monoclinic Ba2Na4La4CuRh3Au6 (Cm); ML-r2SCAN meta-GGA; shear modulus 17 GPa